compound	functional	remark	barrier height Φ_Bn [eV]
Y3Ge5/6H-SiC (0001)	ML-r²SCAN with HSE06 band edges	this method failed a lab check	0.91